amorphous Co94Zr6 oxide
functional: ML-r2SCAN with HSE06's shift
remark: a learned potential made the glass; this method failed a lab check
estimated Eg (Tauc): 3.7 eV

TlInO2(OLi)2 (Pm)
functional: ML-r2SCAN+rVV10
elastic shear modulus: 43 GPa

Sr2CoF6 (I4/mmm)
functional: ML-HSE06 hybrid DFT
ε_inf: 2.3

amorphous 73.4HfO2·17.1La2O3·9.5Ta2O5
functional: ML-r2SCAN+rVV10
remark: a learned potential made the glass
elastic modulus: 116 GPa

crystalline Pt3Ni on amorphous Al2O3
functional: ML-r2SCAN meta-GGA
remark: a learned potential made the glass; this method failed a lab check
effective work function (EWF): 5.4 eV

SrNiBa4 (Cmcm)
functional: ML-r2SCAN meta-GGA
bulk modulus K: 10 GPa

BaNb2As2 (I4/mmm)
functional: ML-r2SCAN meta-GGA
estimated E_gap: 0.0 eV

ScTa on amorphous SiO2
functional: ML-r2SCAN meta-GGA
remark: a learned potential made the glass
rigid work of separation: 3.4 J/m2

Cu4InTe5 (I-4), (110) surface plane
functional: ML-r2SCAN+rVV10
E_surf: 0.5 J/m2

In0.625Al0.125Ga0.25Sb/Hg0.1875Cd0.8125Se0.1875Te0.8125, (110) orientation, at the in-plane lattice constant of CdTe
functional: ML-HSE06 + spin-orbit coupling
remark: this method failed a lab check
hole barrier from the first layer into the second layer: 0.6 eV

LiMgZnCrAg12 (Cmmm)
functional: ML-r2SCAN meta-GGA
bulk modulus K: 92 GPa

Ca16Mg7TiBi16 (P1), Ca_i center
functional: an ML model of the study of a defect (r2SCAN, against HSE06's band edges)
remark: further charges may be stable
ΔHf of the defect at EF = E_VBM + Eg/2 in its most favorable growth limit: 1.3 eV

Zr5Al3 (Fmmm)
functional: ML-r2SCAN meta-GGA
Drude plasma energy ħΩ_p: 2.7 eV

Be6SiO8 (Pnma), at 300 K
functional: ML-r2SCAN meta-GGA
isotopically pure lattice thermal conductivity: 85 W/m-K

amorphous Si77Mg23 oxynitride with 9% N
functional: ML-HSE06 hybrid DFT
remark: a learned potential made the glass
estimated energy gap including band tails: 4.9 eV

GaNbO4 (P2/c), interstitial Nb
functional: ML-DD-RSH-CAM
remark: further charges may be stable
E(+1/0) - E_VBM: 4.5 eV

Ni5Rh2Pt5 (C2/m)
functional: ML-r2SCAN meta-GGA
bulk modulus K: 233 GPa

ErZn12/GaN(0001) interface
functional: ML-r2SCAN with HSE06 band edges
remark: this method failed a lab check; 4f levels left out
Schottky barrier height for electrons: 1.2 eV

amorphous SiO2/HfO2 with a mixed-oxide dipole layer (50% Lu, 50% Rb)
functional: ML-r2SCAN meta-GGA
remark: a learned potential made the glass; this method failed a lab check; the HfO2 is largely crystalline
threshold-voltage change (ΔVTH): -1.13 V

amorphous SiO2 with a ZnNi overlayer
functional: ML-r2SCAN meta-GGA
remark: a learned potential made the glass
rigid work of separation: 0.3 J/m2

MgBe2P2 (P-3m1), (01-14) surface
functional: ML-r2SCAN+rVV10
E_surf: 0.8 J/m2

Cs12Be2Pb3F22 (R-3c)
functional: ML-r2SCAN meta-GGA
enthalpy of formation: -3.0 eV per atom

LuGdO3 (P63cm)
functional: ML-r2SCAN meta-GGA
ε_inf: 4.0

Hf2AsN (R3m)
functional: ML-HSE06 hybrid DFT
estimated E_gap: 0.0 eV